Estimated by a model fitted to DFT

- ceria (CeO2) (Fm-3m), Hf at the Ce position complexed with Mg at the Ce position: ML-predicted DFT-HSE06 binding energy of the complex for Hf(Ce) (q = 0) + Mg(Ce) (q = 0) ⇌ (Hf(Ce)–Mg(Ce)) (q = 0) (isolated defects minus complex) 0.51 eV
- monoclinic ZrO2 (P2_1/c), As at the O position complexed with Ti at the Zr position: ML-estimated DFT-HSE06 binding energy of the complex for As(O) (q = -1) + Ti(Zr) (q = 0) ⇌ (As(O)–Ti(Zr)) (q = -1) (isolated defects minus complex) 0.7 eV
- BAs (F-43m), Au diffusing interstitially, zinc-blende, q = +1: surrogate DFT-r2SCAN migration barrier 1.16 eV
- GaP (F-43m), O diffusing interstitially, zinc-blende, q = -2: ML-DFT-r2SCAN migration barrier 1.78 eV
- CuAu-I ordered InGaAs2, Li at the In position complexed with an interstitial Cu atom, an ordered alloy: ML-DFT-HSE06 binding energy of the complex for Li(In) (q = -2) + Cu(i) (q = +1) ⇌ (Li(In)–Cu(i)) (q = -1) (isolated defects minus complex) 0.98 eV
- β-Ga2O3 (C2/m), interstitial F atom complexed with an interstitial H atom: estimated DFT-HSE06 binding energy of the complex for F(i) (q = 0) + H(i) (q = +1) ⇌ (F(i)–H(i)) (q = +1) (isolated defects minus complex) 0.29 eV
- Ge-I, substitutional Cl dopant complexed with a substitutional Sb dopant: estimated DFT-HSE06 binding energy of the complex for Cl(Ge) (q = +1) + Sb(Ge) (q = +1) ⇌ (Cl(Ge)–Sb(Ge)) (q = +2) (isolated defects minus complex) 0.69 eV
- Y3Al5O12 (Ia-3d), C diffusing interstitially, garnet, q = +4: ML-predicted DFT-r2SCAN migration barrier 1.48 eV
- C (Fd-3m), Ge on C's site next to interstitial Cu: ML-DFT-HSE06 (remark: shallow levels aren't counted) (0/+) level relative to the valence band maximum 3.33 eV
- zinc-blende GaAs, La at the Ga position complexed with Na at the Ga position: surrogate DFT-HSE06 binding energy of the complex for Fermi level in the middle of the gap (isolated defects minus complex) 0.04 eV
- alpha-Al2O3 (R-3c), Ca at the Al position complexed with Sn at the Al position: ML-DFT-HSE06 binding energy of the complex for Ca(Al) (q = +1) + Sn(Al) (q = +1) ⇌ (Ca(Al)–Sn(Al)) (q = +2) (isolated defects minus complex) -0.04 eV
- α-quartz SiO2 (P3221), Na on Si's site next to Zn on Si's site: ML-DFT-HSE06 binding energy of the complex for Na(Si) (q = +1) + Zn(Si) (q = 0) ⇌ (Na(Si)–Zn(Si)) (q = +1) (isolated defects minus complex) 3.01 eV
- LiTaO3 (R3c), S diffusing interstitially, rhombohedral, q = 0: surrogate DFT-r2SCAN migration barrier 0.72 eV
- c-Si, substitutional Cr dopant complexed with an interstitial C atom: ML-estimated DFT-HSE06 binding energy of the complex for Cr(Si) (q = 0) + C(i) (q = -1) ⇌ (Cr(Si)–C(i)) (q = -1) (isolated defects minus complex) 1.19 eV
- monoclinic HfO2 (P21/c), interstitial Li next to interstitial Ni: ML-predicted DFT-HSE06 (remark: shallow levels aren't counted) (3+/4+) level's depth below the conduction band minimum 4.93 eV
- GaSb (F-43m), C diffusing interstitially, zinc-blende, q = -2: estimated DFT-r2SCAN migration barrier 0.81 eV
- HfZrO4 (Pc), Fe at the Hf position complexed with an interstitial F atom, an ordered alloy: ML-estimated DFT-HSE06 binding energy of the complex for neutral pair from neutral constituents (isolated defects minus complex) 0.47 eV
- zinc-blende CdTe, Ga at the Cd position complexed with an interstitial Cu atom: surrogate DFT-HSE06 binding energy of the complex for Ga(Cd) (q = +1) + Cu(i) (q = +1) ⇌ (Ga(Cd)–Cu(i)) (q = +2) (isolated defects minus complex) -0.25 eV
- quartz-type GeO2, As at the Ge position complexed with an interstitial Cu atom: ML-DFT-HSE06 (remark: shallow levels aren't counted) (2+/3+) level relative to the valence band maximum 0.61 eV
- molybdenite (MoS2) (P6_3/mmc), Sc at the Mo position complexed with an interstitial F atom: ML-estimated DFT-HSE06 binding energy of the complex for neutral pair from neutral constituents (isolated defects minus complex) 0.41 eV
- ZnSe (F-43m), S migration by the interstitial mechanism, zinc-blende, charge +1: estimated DFT-HSE06 migration barrier 0.89 eV
- BN (F-43m), Br diffusing interstitially, zinc-blende, q = +1: surrogate DFT-HSE06 migration barrier 1.66 eV
- 4H-SiC, antisite Si on the C sublattice complexed with a C vacancy defect: ML-predicted DFT-HSE06 (remark: shallow levels aren't counted) (2-/-) level relative to the valence band maximum 2.74 eV
- HfSiO4 (I41/amd), Br on O's site next to Na on Hf's site: ML-predicted DFT-HSE06 (remark: shallow levels aren't counted) (0/+) level's depth below the conduction band minimum 6.44 eV